Estimated by a model fitted to DFT

At the ML-r²SCAN+rVV10 level, P63/mmc Pt2Si3 (10-10) on top of Pm-3m ZrIr3 (100) shows a work of separation per unit area of 4.67 J/m².